Surrogate-model predictions

## 4H-SiC [P63mc, no. 186], silicon-iron pair (Si_{C}–Fe_{i})
ML-estimated hybrid DFT (HSE06) results
binding energy (positive if they attract) (Si_C(0) + Fe_i(+2) → Si_C–Fe_i(+2)): 1.18 eV

## zinc blende Si0.5Ge0.5, phosphorus-palladium pair (P_{Ge}–Pd_{Si}), alloy in an ordered configuration
ML-predicted hybrid DFT (HSE06) results
binding energy (positive if they attract) (Fermi level at the conduction band's bottom): 1.13 eV

## O2 Zr1 [P42/nmc, no. 137], vacancy-assisted diffusion of substitutional sulfur on oxygen sites, tetragonal, net charge 0
ML-estimated DFT (r2SCAN) results
migration barrier: 2.76 eV

## monoclinic HfO2 [P21/c, no. 14], potassium-potassium pair (K_{Hf}–K_{Hf})
estimated hybrid DFT (HSE06) results
remark: shallow levels aren't counted
transition level above valence band (-1/-2): 1.26 eV